A fitted model's guesses for known or invented materials (not simulated directly).

CsCa2P3O10 [Pbcn] by ML-DFT-r2SCAN => density-of-states mass of conduction electrons 0.5 m_e
KLaSiSe₄ [P2₁/m, No. 11] by ML-r2SCAN+rVV10 => density-of-states mass of conduction electrons 1.9 m_e
Ba₂Y₂CoFeO₈ [Pm, No. 6] by ML-r2SCAN+U => density-of-states mass of conduction electrons 7 m_e
Fr₄NaH₅ [Pnnm, No. 58] by ML-r2SCAN+rVV10 => density-of-states mass of conduction electrons 0.8 m_e
La₄H₁₆Br₃CeO₄ [P-1, No. 2] by ML-r2SCAN+rVV10 => density-of-states mass of conduction electrons 13 m_e
AlNS₂I₄ [Pnma, No. 62] by ML-r2SCAN+rVV10 => density-of-states mass of conduction electrons 5 m_e
IBi₂Cl₇ [P-1, No. 2] by ML-r2SCAN+rVV10 => density-of-states mass of conduction electrons 4 m_e
Ag2CaSnF8 [I-4m2] by ML-DFT-r2SCAN => density-of-states mass of conduction electrons 0.5 m_e
RhBr3 [P21/c] by ML-r2SCAN+rVV10 => density-of-states mass of conduction electrons 4 m_e
La₂Zr₃O₉ [P1, No. 1] by ML-DFT-r2SCAN => density-of-states mass of conduction electrons 2.3 m_e
MnGa₂SnO₆ [R-3, No. 148] by ML-r2SCAN+U => density-of-states mass of conduction electrons 0.3 m_e
RbScSiSe₄ [P2₁2₁2₁, No. 19] by ML-r2SCAN+rVV10 => density-of-states mass of conduction electrons 4 m_e
Ra12Sr8S15O5 [Pmm2] by ML-r2SCAN+rVV10 => density-of-states mass of conduction electrons 0.6 m_e
Zn₂AsCl [I-42d, No. 122] by ML-r2SCAN+rVV10 => density-of-states mass of conduction electrons 0.17 m_e
In₂V₂O₇ [Cmc2₁, No. 36] by ML-r2SCAN+U => density-of-states mass of conduction electrons 3 m_e
K₉GaCo₈WO₂₂ [C2/c, No. 15] by ML-r2SCAN+U => density-of-states mass of conduction electrons 10 m_e
CoPb₂GeO₆ [R3, No. 146] by ML-r2SCAN+U => density-of-states mass of conduction electrons 1.4 m_e
NaH₅As₂S₆ [Cc, No. 9] by ML-DFT-r2SCAN => density-of-states mass of conduction electrons 2.7 m_e
CaSm₂Al₂O₇ [I4/mmm, No. 139] by ML-DFT-r2SCAN => density-of-states mass of conduction electrons 0.6 m_e
Rb₂SeOF₄ [Cmcm, No. 63] by ML-DFT-r2SCAN => density-of-states mass of conduction electrons 5 m_e
Fr₃Hg₂F₇ [I4/mmm, No. 139] by ML-r2SCAN+rVV10 => density-of-states mass of conduction electrons 0.5 m_e
AlGa₂Si₂SbAs₂ [P1, No. 1] by ML-DFT-r2SCAN => density-of-states mass of conduction electrons 0.6 m_e
ZnIn₂O₄ [Cmcm, No. 63] by ML-DFT-r2SCAN => density-of-states mass of conduction electrons 0.19 m_e
Na2AgGaF6 [Fm-3m] by ML-DFT-r2SCAN => density-of-states mass of conduction electrons 0.6 m_e
Y₂ScGaSe₆ [Cm, No. 8] by ML-r2SCAN+rVV10 => density-of-states mass of conduction electrons 0.8 m_e
Mn3Ga3Mo8Os3O41 [P1] by ML-r2SCAN+U => density-of-states mass of conduction electrons 8 m_e
C16H14 [P21] by ML-r2SCAN+rVV10 => density-of-states mass of conduction electrons 5 m_e
TbEr₃Br₆ [P2/m, No. 10] by ML-r2SCAN+rVV10 => density-of-states mass of conduction electrons 2.4 m_e
AgNaRe₂O₈ [C2/m, No. 12] by ML-r2SCAN+rVV10 => density-of-states mass of conduction electrons 5 m_e
GeSbS₄ [P-1, No. 2] by ML-r2SCAN+rVV10 => density-of-states mass of conduction electrons 1.5 m_e
B38H22Br2P2O6Zn [P-1] by ML-r2SCAN+rVV10 => density-of-states mass of conduction electrons 5 m_e
In₅O₃F₇ [Cccm, No. 66] by ML-r2SCAN+U => density-of-states mass of conduction electrons 0.5 m_e